Rough figures, taken from calculations and perturbed at random

crystal; space group; case; theory; remark; result
wurtzite AlN; P63mc; S on N's site next to S on N's site; approximate HSE06; -; (2+/1+) defect level above the top of the valence band 4.62 eV
SiC (silicon carbide); F-43m; Sn hopping between interstitial positions, 3C, net charge +4; approximate HSE06; -; migration barrier for 3D percolation 4.3 eV
MgO (magnesia); -; complex formed by a Ga dopant on a Mg site and a N dopant on an O site; approximate HSE06; -; (0/2−) defect level above the top of the valence band 6.24 eV
Si3N4 (silicon nitride); P6_3/m; Zn hopping between interstitial positions, β-phase, doubly positive; approximate HSE06; The lowest form's or the saddle's largest moves, in the smaller cell and then in HSE06, add up to over 0.8 Å, so HSE06's value is less sure; migration barrier Em in the [0 0 1] direction 0.22 eV
C-type yttrium(III) oxide; -; complex formed by a Ge dopant on an Y site and an O vacancy; approximate HSE06; -; E_bind (energy cost of separating the pair) for Ge_Y^{1-} + V_O^{0} -> (Ge_Y-V_O)^{1-} 0.8 eV
ZrN (zirconium mononitride); Fm-3m; Zr-vacancy-assisted migration of Zr-site W, rock-salt; approximate r2SCAN; The lowest form has the vacancy as far from the guest as the definition allows, so they may repel, and be kept together only by the definition; migration barrier for 3D percolation 3.23 eV
GeO2 (germanium oxide); P4_2/mnm; F hopping between interstitial positions, rutile, singly negative; approximate r2SCAN; -; migration barrier Em in the [0 0 1] direction 0.45 eV
zinc-blende GaAs; F-43m; S on As's site next to Zn on Ga's site; approximate HSE06; -; E_bind (energy cost of separating the pair) for S_As^{1+} + Zn_Ga^{1-} -> (S_As-Zn_Ga)^{0} 1.07 eV
SiGe; F-43m; C migration by the interstitial mechanism, ordered zinc-blende, charge 0; approximate HSE06; -; migration barrier for 3D percolation 1.14 eV
zinc-blende AlAs; F-43m; interstitial H next to interstitial H; approximate HSE06; at or just beyond a band edge in HSE06; (0/2−) defect level above the top of the valence band 2.05 eV
HfO2 (hafnium dioxide); Pca2_1; complex formed by a Mg dopant on a Hf site and a Zr dopant on a Hf site; approximate HSE06; the host may rearrange around Mg_Hf–Zr_Hf(+1); (1+/0) defect level above the top of the valence band 0.83 eV
CdTe; F-43m; Be migration by the interstitial mechanism, zinc-blende, charge +2; approximate r2SCAN; -; migration barrier for 3D percolation 0.61 eV
GaP (gallium(III) phosphide); -; complex formed by a N dopant on a P site and a H interstitial defect; approximate HSE06; -; E_bind (energy cost of separating the pair) for N_P^{0} + H_i^{1-} -> (N_P-H_i)^{1-} 0.29 eV
α-Al2O3; R-3c; C on Al's site next to Zr on Al's site; approximate HSE06; "C_Al–Zr_Al(-2) has rearranged away from the named sites; the host may rearrange around C_Al–Zr_Al(-2); C_Al–Zr_Al(-3) has rearranged away from the named sites; the host may rearrange around C_Al–Zr_Al(-3)"; (2−/3−) defect level above the top of the valence band 6.33 eV
diamond cubic Si; Fd-3m; C on Si's site next to Te on Si's site; approximate HSE06; -; E_bind (energy cost of separating the pair) for C_Si^{0} + Te_Si^{0} -> (C_Si-Te_Si)^{0} 0.9 eV
m-zirconium oxide; -; complex formed by a Ti dopant on a Zr site and a Zr vacancy; approximate HSE06; "the host may rearrange around Ti_Zr–v_Zr(0); the host may rearrange around Ti_Zr–v_Zr(-2); Ti_Zr–v_Zr can rearrange into a lower defect"; (0/2−) defect level below the bottom of the conduction band 3.54 eV